formula, method, remark, total dielectric constant (electronic + ionic)
non-crystalline Ge30Te6Se58S6, ML-r²SCAN, a learned potential made the glass, 8.5